# Properties predicted by machine learning for materials that may not exist (not first-principles results)

Si–Y–Al–O–N glass (34.5 at.% Si, 1.9 at.% Y, 1.1 at.% Al, 40.6 at.% O and 21.9 at.% N) / ML-r2SCAN+rVV10 (remark: a learned potential made the glass) / density: 2.8 g/cm³
junction between AlP and In0.375Al0.625As0.25P0.75, pseudomorphic on AlAs0.625P0.375(001) / ML-HSE06 with spin–orbit coupling (remark: this method failed a lab check) / ΔE_v (first layer relative to the second layer): -0.4 eV